Learned estimates of DFT results for known or invented materials.

| crystal | space group | system | functional | Ead of N using RPBE [eV] |
|---|---|---|---|---|
| Cu6Sb2PdPt3 | P-3m1 | (01-13) surface | ML-RPBE | 1.2 |